{"formula": "Ca₀.₅Pb₀.₅TiO₃/NaTaO₃ (substrate: SrTiO₃(001))", "xc": "an ML model of a dielectric-dependent hybrid with spin–orbit coupling", "remark": "this method failed a lab check", "barrier height for holes going from Ca₀.₅Pb₀.₅TiO₃ to NaTaO₃ [eV]": 1.7}
{"formula": "KSbO₃/La₀.₅Y₀.₅ScO₃ (substrate: Ba₀.₅Sr₀.₅TiO₃(001))", "xc": "an ML model of a dielectric-dependent hybrid with spin–orbit coupling", "remark": "this method failed a lab check", "barrier height for holes going from KSbO₃ to La₀.₅Y₀.₅ScO₃ [eV]": -0.5}
{"formula": "β-Al₁.₂₅Ga₀.₇₅O₃/β-In₀.₂₅Ga₁.₇₅O₃ (substrate: β-Ga₂O₃(2̄01))", "xc": "an ML model of a dielectric-dependent hybrid with spin–orbit coupling", "remark": "this method failed a lab check", "barrier height for holes going from β-Al₁.₂₅Ga₀.₇₅O₃ to β-In₀.₂₅Ga₁.₇₅O₃ [eV]": -0.4}
{"formula": "K0.5Na0.5TaO3/LaLuO3 on SrHf0.5Ti0.5O3(001)", "xc": "an ML model of a dielectric-dependent hybrid with spin–orbit coupling", "remark": "this method failed a lab check", "barrier height for holes going from K₀.₅Na₀.₅TaO₃ to LaLuO₃ [eV]": -0.5}